Neural-network predictions (not simulated directly).

We ran ML-r2SCAN+U on K6Fe2O5 [Cm] and found that its compression modulus is 38 GPa.
When HfS$_4$V [C2/m] is calculated with ML-r2SCAN+rVV10, the E$_{form}$ is -1.4 eV per atom.
We ran ML-HSE06 with spin–orbit coupling on the junction between In$_{0.75}$Al$_{0.1875}$Ga$_{0.0625}$As$_{0.5}$P$_{0.5}$ and CdS, strained to InP (001) (remark: this method failed a lab check) and found that its conduction band step from the first layer to the second layer is -0.3 eV.
When single-layer HfS$_2$/In (001) is calculated with ML-r2SCAN+rVV10, the unrelaxed work of adhesion is 0.5 J/m2.
We ran ML-r2SCAN+rVV10 on a neutral vacant selenium site (VSe) in CeRbSe$_4$Sn [P4/nbm] (Se-rich growth conditions) and found that its formation energy E$_f$ is 1.7 eV.
When a RuB$_2$/AlN (000$\bar{1}$) Schottky contact is calculated with ML-r²SCAN, the areal energy density of the interface is 2.3 J/m2.
We ran ML-r²SCAN on amorphous Fe-Si-B-Mo (7 at.% Si, 4 at.% B and 4 at.% Mo, balance Fe) (remark: a learned potential made the glass) and found that its ΔE$_f$ is 0.1 eV per atom.
When a single B ↔ As site swap in AsB$_2$Pd$_5$Sc$_2$ [P4/mbm] (charge: 0) is calculated with ML-r²SCAN, the energy required to interchange two atoms on nearby lattice sites is 1.8 eV.
We ran ML-r²SCAN on the (10$\bar{2}$) surface plane of Ag$_3$BFe$_2$ [P2$_1$/m] and found that its surface energy σ is 1.2 J/m2.
When the (100) surface plane of Na$_2$S$_2$SeSi [Imm2] (from the bulk band edges) is calculated with ML-r²SCAN, the valence band maximum below the vacuum level is 5.4 eV.
When O$_6$ScY$_3$ [Cm] is calculated with ML-HSE06, the optical dielectric constant is 3.7.
When MoPtSnV [F$\bar{4}$3m] is calculated with ML-r2SCAN, quasi-harmonic to first order, the r2SCAN-calculated average linear thermal expansivity at T = 300 K is 10 ppm/°C.
When O$_6$PtRaTe [P312] is calculated with ML-r2SCAN+U (remark: without LO-TO splitting), the highest Γ-point phonon frequency is 668 cm^-1.
We ran ML-HSEsol on a neutral vacant oxygen site (VO) in GeNa$_2$O$_8$Sc$_3$ [P4$_2$/nmc] (O-rich growth conditions) and found that its formation energy E$_f$ is -0.2 eV.
We ran ML-r2SCAN+rVV10 on the (001) surface plane of BaKSe$_3$Y [P2$_1$/m] (from the bulk band edges) and found that its valence band maximum below the vacuum level is 4.4 eV.
We ran ML-r2SCAN+rVV10 with HSE06 band edges on the Si$_2$CN$_4$ (100)/Au$_2$O$_3$ (110) interface and found that its valence band step from the substrate to the film is 0.0 eV.
We ran ML-HSE06 on amorphous Si76Mg24 oxynitride with 20% N (remark: a learned potential made the glass) and found that its predicted gap with tail states is 4.6 eV.
When Ba vacancy in BaSr3SnS5 [P1] (in the growth that favours it most) is calculated with ML-r2SCAN+rVV10 with HSE06 band edges (remark: further charges may be stable), the ΔH$_f$ (E$_F$ = E$_{VBM}$ + E$_g$/2) is 0.4 eV.
We ran ML-r2SCAN with HSE06 band edges on Br on Se's site in RuMo2Se4 [P-1] (remark: further charges may be stable) and found that its ε(0/+) − E$_v$ is 0.9 eV.
When AcLuO$_4$ [C2/c] is calculated with ML-r²SCAN (remark: without LO-TO splitting), the highest Γ-point phonon frequency is 803 cm^-1.
When Re (0001)/YAlO$_3$ (001) is calculated with ML-r2SCAN+rVV10 with HSE06 band edges, the n-SBH is 3.3 eV.
We ran ML-r2SCAN+rVV10 with HSE06 band edges on a thulium atom occupying a magnesium lattice site (TmMg) in As$_2$Ba$_2$Mg [Cmc2$_1$] (defect formation energy minimized over growth conditions) (remark: further charges may be stable) and found that its ΔH$_f$ (E$_F$ = E$_{VBM}$ + E$_g$/2) is 0.3 eV.
When the (210) surface of La3Si2 [P4/mbm] is calculated with ML-r²SCAN, the surface energy σ is 1.0 J/m2.
We ran ML-r2SCAN and HSE06 on yttrium oxychloride [P4/nmm] and found that its optical dielectric constant is 3.7.
When amorphous SiO$_2$/HfO$_2$ with a mixed-oxide dipole layer (50% Be, 50% Mg) is calculated with ML-r²SCAN (remark: a learned potential made the glass; this method failed a lab check; the HfO2 is largely crystalline), the V$_t$ shift is -0.15 V.
We ran ML-r²SCAN on Au$_5$O$_2$Rb$_7$ [Immm] (remark: without LO-TO splitting) and found that its highest Γ-point phonon frequency is 601 cm^-1.
When lanthanum vanadate [I4$_1$md] is calculated with ML-r2SCAN+U, the hole effective mass m$_p$* is 2.9 m0.
When the RuP$_2$ (101)/AlInN$_2$ (100) [wurtzite (11-20)] interface is calculated with ML-r2SCAN+rVV10 with HSE06 band edges, the valence band step from the substrate to the film is 1.5 eV.
We ran an ML model of the study of a defect (r2SCAN+rVV10, against HSE06's band edges, with one trapped carrier's self-interaction removed) on a chlorine atom occupying an oxygen lattice site (ClO) in GeO$_3$Ti [R$\bar{3}$] (remark: further charges may be stable) and found that its formation energy of the defect with the Fermi level at mid-gap, under growth conditions that favour it is 1.2 eV.
When CsBaPS4 [P21/m] is calculated with ML-r2SCAN+rVV10, the E$_{form}$ is -1.4 eV per atom.
When AlCo$_2$Zr$_2$ [Cmmm] is calculated with ML-r²SCAN, the compression modulus is 125 GPa.
We ran ML-r²SCAN on NaAc3CdO6 [R3m] and found that its static relative permittivity is 17.